- monoclinic Na₂SnRh₂O₆ [P2/c, #13]: ML-DFT (r2SCAN) predicted direct band gap with SOC 2.02 eV
- trigonal La₃Zn₃Ti₂SbO₁₄ [P321, #150]: ML-GW (G0W0@r2SCAN) predicted direct band gap with SOC 5.28 eV
- tetragonal SrSi₂AsH₇ [I4̄m2, #119]: ML-DFT (r2SCAN) predicted direct band gap with SOC 3.06 eV
- orthorhombic C₁₄H₂₂N₂Sn [Cmcm, #63]: ML-r2SCAN+rVV10 predicted direct band gap with SOC 2.11 eV